These calculated values have been blurred a little, so none is exact

Within approximate HSE06, aluminum on the gallium site paired with an extra, interstitial fluorine atom in wurtzite GaN (remark: Al_Ga–F_i can rearrange into a lower defect; F_i can rearrange into a lower defect) is found to have a binding energy (positive if they attract) (between neutral defects) of -0.19 eV.

Al on the Ga site paired with an extra, interstitial F atom in InGaZnO4 (P2/m) (an ordered alloy) was studied in approximate HSE06 (remark: Al_Ga–F_i can rearrange into a lower defect; F_i can rearrange into a lower defect), where its energy gain upon Al_Ga(0) + F_i(-1) → Al_Ga–F_i(-1) equals -0.14 eV.

Within approximate HSE06, S on O's site next to interstitial O in monoclinic HfO2 (remark: S_O–O_i(+6) has rearranged away from the named sites; S_O–O_i(+6) may not be converged; the host may rearrange around S_O(+6); S_O(+6) may not be converged) is found to have a defect-pair binding energy for S_O(+6) + O_i(0) → S_O–O_i(+6) of 3.28 eV.

Within approximate HSE06, O on As's site next to interstitial H in zinc-blende GaAs is found to have a pair binding energy (O_As(+1) + H_i(+1) → O_As–H_i(+2)) of 1.22 eV.

A nearest-neighbor pair of a F atom at an interstitial site and Ge at a Si site in c-Si was studied in approximate HSE06, where its energy released by the reaction Ge_Si(0) + F_i(-1) → Ge_Si–F_i(-1) equals 0.09 eV.

N substituting for O next to a vacant O site in bixbyite Y2O3 was studied in approximate HSE06, where its binding energy for all-neutral constituents equals 2.49 eV.

Within approximate HSE06, a nearest-neighbor pair of the oxygen vacancy and strontium in place of one zirconium atom in monoclinic ZrO2 is found to have a binding energy at E_F = the conduction band's bottom of 0.09 eV.

The nearest-neighbour configuration of Si at a site normally held by Al and one Hf atom in place of a host Al atom in 2H-AlN was studied in approximate HSE06, where its binding energy for Hf_Al(-1) + Si_Al(+1) + e⁻ → Hf_Al–Si_Al(-1) equals 1.58 eV.

The Cl-on-Te substitution directly beside one N atom in place of a host Te atom in ZnTe (F-43m) was studied in approximate HSE06 (remark: the host may rearrange around Cl_Te–N_Te(-2); the host may rearrange around Cl_Te(-1)), where its binding energy of the pair in charge state -2 equals -0.02 eV.

Within approximate HSE06, the first-neighbour pair formed by a single Sc atom replacing Hf and the Ti-on-Hf substitution in Hf0.5Zr0.5O2 in hafnia's polar orthorhombic form, with Hf and Zr in alternate (001) planes is found to have a binding energy (positive if they attract) (between neutral defects) of -0.26 eV.

A nearest-neighbor pair of a H atom at an interstitial site and a vacancy on the Si site in 4H-SiC was studied in approximate HSE06 (remark: v_Si–H_i can rearrange into a lower defect; v_Si can rearrange into a lower defect), where its binding energy when E_F lies at mid-gap equals 4.16 eV.

The 1NN complex of Mg occupying one Al site with one Ca atom in place of a host Al atom in alpha-Al2O3 was studied in approximate HSE06, where its binding energy for E_F pinned at mid-gap equals -0.49 eV.

Within approximate HSE06, gallium substituting for silicon paired with substitutional sulfur on the oxygen sublattice in α-quartz SiO2 (P3221) is found to have a binding energy (positive if they attract) (Ga_Si(-1) + S_O(+1) → Ga_Si–S_O(0)) of 2.18 eV.

Carbon in place of one sulfur atom paired with a vacancy on the tungsten site in tungstenite (WS2) (P63/mmc) was studied in approximate HSE06, where its binding energy (positive if they attract) (C_S(0) + v_W(-1) → C_S–v_W(-1)) equals 1.22 eV.

The first-neighbour pair formed by a single As atom replacing C and Ge occupying one C site in diamond (C) was studied in approximate HSE06 (remark: As_C–Ge_C(-1) has rearranged away from the named sites; the host may rearrange around As_C–Ge_C(-1)), where its binding energy (positive if they attract) (As_C(0) + Ge_C(0) + e⁻ → As_C–Ge_C(-1)) equals -0.05 eV.

Within approximate HSE06, S on the As sublattice paired with one S atom in place of a host As atom at nearest-neighbour distance in CuAu-I ordered InGaAs2 (P-4m2) (an ordered alloy) is found to have an equilibrium binding energy at the valence band's top of 0.04 eV.

Within approximate HSE06, Nb on Ti's site next to a vacancy of O in anatase (TiO2) is found to have a binding energy (attraction positive) for Nb_Ti(+1) + v_O(+2) → Nb_Ti–v_O(+3) of -0.74 eV.

N in place of one O atom paired with a H_i interstitial in Cu2O (Pn-3m) was studied in approximate HSE06, where its complex binding energy with E_F at mid-gap equals 1.52 eV.

A Si atom occupying an In site paired with an extra, interstitial H atom in zinc-blende InP was studied in approximate HSE06, where its pair binding energy at total charge 0 equals 1.05 eV.

Hf on Al's site next to a vacancy of La in rhombohedral LaAlO3 was studied in approximate HSE06, where its binding energy (attraction positive) for Hf_Al(+1) + v_La(-2) → Hf_Al–v_La(-1) equals 0.53 eV.

A Ga atom occupying a Sn site beside Ga substituting for Sn in rutile SnO2 was studied in approximate HSE06, where its binding energy (positive if they attract) (Ga_Sn(0) + Ga_Sn(0) → Ga_Sn–Ga_Sn(0)) equals 0.52 eV.

Within approximate HSE06, Zn occupying one In site in the first coordination shell of the H interstitial in cubic In2O3 is found to have a binding energy with pair and constituents neutral of 2.93 eV.

W on Mo's site next to interstitial H in bulk 2H-MoS2 was studied in approximate HSE06, where its binding energy for E_F pinned at the valence band's top equals -0.05 eV.

The nearest-neighbour pair of a vacant B site and Al at a site normally held by B in bulk hexagonal BN was studied in approximate HSE06 (remark: Al_B–v_B(0) has rearranged away from the named sites; v_B can rearrange into a lower defect), where its pair binding energy (Al_B(0) + v_B(0) → Al_B–v_B(0)) equals 2.78 eV.